compound	space group	system	functional	remark	result
SrO(100)/Ge4As2Te7(0001)	-	-	ML-r2SCAN+rVV10	this method failed a lab check	work of separation 0.34 J/m²
ZnTa2O5	#15	(110) face	ML-r²SCAN	-	ionization energy 4.46 eV
ScIr2 on GaN(10-10)	-	-	ML-r²SCAN	-	interface energy 0.97 J/m²
Ba0.5Pb0.5Hf0.75Ti0.25O3/BiSc0.25Lu0.75O3 heterojunction (substrate: SrSnO3(001))	-	-	an ML model of a dielectric-dependent hybrid + spin-orbit coupling	this method failed a lab check	electron barrier from the first layer into the second 0.38 eV